A fitted model's guesses for known or invented materials (not simulated directly).

a-SiO₂/ThO_x/a-HfO₂ (10.9×10¹⁴ Th atoms/cm² in the interlayer) by ML-r2SCAN (remark: a learned potential made the glass; this method failed a lab check; the HfO2 is largely crystalline) → ΔV_th -0.413 V
Ba₅Br₈Cl₂ in P4/n, tetragonal by ML-r2SCAN → predicted energy band gap 5.11 eV
a-Ga₂O₃–CaO (70.9 mol% Ga₂O₃, 29.1 mol% CaO) by ML-r2SCAN with HSE06's shift (remark: a learned potential made the glass; this method failed a lab check) → predicted Tauc bandgap E_g 3.55 eV
ZnZr₃₂Te₃₁ in Cm, monoclinic by ML-r2SCAN → heat of formation -0.98 eV per atom
CsSr4Sc5S2O10 in Pnma by ML-r2SCAN0 → low-frequency dielectric constant 15.3
Sc₂Nb₅N₄ in P6̄m2, hexagonal by ML-r2SCAN → heat of formation -1.26 eV per atom
Zn₂Pb₃O₈ in P4₃32, cubic, (210) surface by ML-r2SCAN → surface formation energy 0.86 J/m2
In₇Te₁₀ in R32, rhombohedral by ML-r2SCAN → m_e* 0.86 m₀
amorphous Si10Sb11Te56Se23 by ML-r2SCAN+D3 (remark: a learned potential made the glass) → ΔE_f -0.05 eV per atom
Nb₃Sb₂Te₅ in I4̄3m, cubic, (100) surface, from the bulk band edges by ML-HSE06 → ionization energy 5.32 eV
La5Au2 in C2/c, (111) surface by ML-r2SCAN → surface formation energy 0.85 J/m2
HoPtB₄ in Pbam, orthorhombic by ML-r2SCAN → bulk modulus 218 GPa
C₁₁H₈IN₃O in P1̄, triclinic, (011̄) surface, from the bulk band edges by ML-r2SCAN → ionization energy 5.52 eV
Cr₂Co₃Ni₄Ru in P2₁2₁2₁, orthorhombic by ML-r2SCAN → heat of formation 0.08 eV per atom
Fm-3m Ag(111) on P63/mmc GaSe(0001) by ML-r2SCAN+rVV10 with HSE06 band edges (remark: this method failed a lab check) → n-type Schottky barrier 0.29 eV
MgB4 in Pnma, interstitial H, in the growth that favours it most by ML-r2SCAN with HSE06 band edges (remark: further charges may be stable) → formation energy for E_F in the middle of the band gap 2.13 eV
La₄Ni₅Ag₃P₆ in P6₃/mmc, hexagonal by ML-r2SCAN, quasi-harmonic to first order → average linear CTE at 300 K (r2SCAN) 13.8 ppm/°C
CdMgS₂ in Pca2₁, orthorhombic by ML-r2SCAN, without spin-orbit coupling, over all directions → m_e* 0.247 m₀
sodium zinc orthosilicate (Na₂ZnSiO₄) in Pc, monoclinic, (010) surface by ML-r2SCAN+rVV10 → ionization energy 5.46 eV
film of Rh(111) on MgPdF₆(011̄2) by ML-r2SCAN+rVV10 (remark: this method failed a lab check) → interface separation energy 1.48 J/m2
C₂H₆KO₁₀S₂Mn₂ in P1̄, triclinic by ML-r2SCAN+U+rVV10 → hole mass 19.4 m₀
YSiO₃ in P3̄1m, trigonal, (0001) surface by ML-r2SCAN → ionization energy 4.70 eV
La₂CoIr₃Ge₄ in P4̄m2, tetragonal by ML-r2SCAN → Drude plasma frequency 3.04 eV
amorphous Si58Y27P8B7 oxide by ML-r2SCAN+rVV10 (remark: a learned potential made the glass) → dens. 3.11 g/cm^3